Output of a DFT surrogate (not first-principles results):

Compound  Symmetry  System  Theory  Remark  Result
amorphous Fe50B17Zr25Nb8  -  -  ML-r²SCAN  a learned potential made the glass; the modulus is about 15% above a fully relaxed glass's  Young's modulus of elasticity 123 GPa
Sr2YPaAs4  P2/m  -  ML-PBEsol+U  -  static dielectric constant 28.6
Pd$_2$Y  Fd$\bar{3}$m, No. 227  neutral vacant Y site, Y-rich  ML-r²SCAN  -  energy of formation 2.20 eV
amorphous In77Mg23 oxynitride with 37% N  -  -  ML-r2SCAN+rVV10  a learned potential made the glass  formation energy per atom (E$_{form}$) -1.33 eV atom⁻¹
CdB$_6$S$_{10}$  P$\bar{1}$, No. 2  -  ML-HSEsol  without LO-TO splitting  highest optical phonon frequency at Γ 963 cm⁻¹
monolayer WSSe (S side down) on Mo(100)  -  -  ML-r2SCAN+rVV10  -  energy per unit area to separate the interface into unrelaxed slabs 1.97 J m⁻²
Y6O2N3  C2/m  -  ML-r²SCAN  -  compression modulus 137 GPa
W$_2$Bi$_6$In$_3$Sc$_9$Se$_4$  P$\bar{3}$m1, No. 164  -  ML-r2SCAN+rVV10  -  shear modulus μ 37.2 GPa